Properties predicted by machine learning (not first-principles results):

Compound & Space group & Method & Result \\
\hline
Rb$_2$CaZnF$_6$ & No. 225 & ML-r²SCAN+U & density of states effective mass of holes 16.3 mₑ \\
Hf$_2$Cu$_{10}$NiP$_4$Pd & No. 156 & ML-r²SCAN & K/G 2.91 \\